Output of a DFT surrogate for possibly hypothetical materials (not simulated directly)

| compound | space group | theory | remark | result |
|---|---|---|---|---|
| amorphous Zr43Si39B10Ni8 | - | ML-r²SCAN | a learned potential made the glass | material density 5.59 g/cc |
| ZrNiIrAl | F-43m | ML-r²SCAN | - | bulk modulus B 193 GPa |
| LiBi(CO<sub>3</sub>)<sub>2</sub> | #148 | ML-r²SCAN | - | estimated bandgap 4.28 eV |
| YScAl18S24 | Cc | ML-r2SCAN+rVV10 | - | ΔE<sub>f</sub> -1.21 eV/atom |